Surrogate-model predictions

Al2O3, -2 state of Ge on interstitial sites, θ-phase by surrogate r2SCAN → migration barrier 0.62 eV